1. YGaI4 (space group C2/m): ML-r2SCAN+rVV10 shifted to the HSE06 gap birefringence Δn at 589 nm 0.28
2. In4Ga2La3 (space group #12): ML-DFT (r2SCAN) ωp,max 3.40 eV
3. C22H26At2F2O2 (space group #2): ML-r2SCAN+rVV10 predicted volumetric deformation potential of the energy gap 0.79 eV
4. CoY4Sb3 (space group #123): ML-DFT (r2SCAN) T_Debye 282 K
5. Ni2Y5 (space group #15): ML-DFT (r2SCAN) mean ε2 over 800–2500 nm (interband only, no Drude term) 32.5
6. BaGeVO5 (space group #4): ML-r2SCAN+U T_Debye 368 K
7. SrPtAl (space group P4/nmm): ML-DFT (r2SCAN) mean ε2 over 800–2500 nm (interband only, no Drude term) 21.5
8. (02-21)-oriented Ga6Ca2BaO12 surface (space group #167): ML-DFT (r2SCAN) isotropic surface stress f (tensile positive) 0.20 N/m
9. (101)-oriented SrC2B2O8 surface (space group #62): ML-DFT (r2SCAN) isotropic surface stress f (tensile positive) 0.19 N/m
10. RuYCa2O6 (space group #14): ML-DFT (r2SCAN) largest sphere-integrated spin magnetic moment 1.57 Bohr magnetons
11. Rb2NaCo(CN)6 (space group P21/c): ML-DFT (r2SCAN) elastic tensor component C12 17 GPa
12. ScNb4N3 (space group #221): ML-r2SCAN+rVV10 volume 12.8 Å³/atom
13. cubic CdSe(110) with a monoclinic TaON(100) overlayer: ML-r2SCAN+rVV10 with HSE06 band edges Ec(film) - Ec(substrate) 0.28 eV
14. HoMoB4 (space group Pbam), (211) surface: ML-DFT (r2SCAN) (remark: 4f levels left out) predicted energy gap at the surface 0.00 eV
15. Ca3Cu2O6 (space group I4/mmm): ML-DFT (r2SCAN) ΘCW -202 K
16. Na2CaMgSb2 (space group P-4m2): ML-r2SCAN+rVV10 energy difference between the first and second conduction bands 0.32 eV
17. V2CaSr2O8 (space group #166): ML-DFT (r2SCAN) energy separation between the two highest valence bands 0.017 eV
18. NiCuGaZn15Mg12 (space group #216): ML-DFT (r2SCAN) λ_dip (reflectance) 566 nm
19. YRu2Ga3 (space group Cmcm): ML-DFT (r2SCAN) ε″ (interband, 2 eV) 13.1
20. C20H16Cl2CuN8S2 (space group #2): ML-r2SCAN+rVV10 spontaneous magnetization 0.026 T
21. ordered Sc0.25Ga0.75N (space group #38): ML-r2SCAN, of the electrons alone, at long wavelengths optical index n 2.44
22. Ga3SnRh4 (space group #47): ML-DFT (r2SCAN) ħω of the lowest plasmon 19.2 eV
23. Ga2Si2O7 (space group C2/m), (010) surface: ML-DFT (r2SCAN) predicted energy gap at the surface 3.91 eV
24. lithium orthothiophosphate (space group #217): ML-r2SCAN+rVV10 and r2SCAN elastic tensor component C11 64 GPa